Machine-learning estimates, not calculations

{"formula": "SiC", "sg": "F-43m", "case": "Lu migration by the vacancy mechanism, 3C, on C's site, paired with a vacancy of C, charge +3", "xc": "estimated HSE06", "kinetic barrier to long-range diffusion [eV]": 5.72}
{"formula": "ZnO", "sg": "P63mc", "case": "Ni atom at an interstitial site in the 0 charge state, wurtzite", "xc": "ML-estimated HSE06", "migration barrier [eV]": 0.75}
{"formula": "monoclinic ZrO2", "case": "W atom at an interstitial site [+1]", "xc": "surrogate r2SCAN", "migration energy [eV]": 2.86}
{"formula": "Sc2O3", "case": "As in interstitial configuration with charge +1, bixbyite", "xc": "ML-HSE06", "energy barrier for diffusion (excluding formation) [eV]": 1.47}
{"formula": "GaAs", "case": "Co(i) with charge 0, zinc-blende", "xc": "ML-estimated r2SCAN", "migration barrier [eV]": 0.34}
{"formula": "Al2O3", "case": "0 state of Co_int, corundum", "xc": "ML-r2SCAN", "energy barrier for diffusion (excluding formation) [eV]": 1.74}
{"formula": "LiTaO3", "sg": "R3c", "case": "Ag interstitial with charge 0, rhombohedral", "xc": "ML-predicted r2SCAN", "long-range migration barrier [eV]": 1.17}
{"formula": "CaF2", "sg": "Fm-3m", "case": "Hf hopping via vacancies, fluorite-type, on Ca's site, paired with a vacancy of Ca, charge 0", "xc": "surrogate HSE06", "diffusion barrier [eV]": 2.91}
{"formula": "BeO", "case": "substitutional Cu on the Be sublattice diffusing with a Be vacancy carrying total charge -2, wurtzite", "xc": "ML-predicted HSE06", "rate-limiting migration barrier [eV]": 1.93}
{"formula": "SnO2", "sg": "P42/mnm", "case": "+1 state of interstitial As atoms, rutile", "xc": "ML-predicted r2SCAN", "hopping barrier for long-range diffusion [eV]": 0.88}
{"formula": "HfO2", "sg": "P21/c", "case": "Br hopping via vacancies, monoclinic, on O's site, paired with a vacancy of O, charge +1", "xc": "surrogate r2SCAN", "hopping barrier for long-range diffusion [eV]": 3.01}
{"formula": "TiSi2", "sg": "Fddd", "case": "Mg migration by the vacancy mechanism, C54, on Si's site, paired with a vacancy of Si", "xc": "ML-predicted r2SCAN", "hopping barrier for long-range diffusion [eV]": 1.34}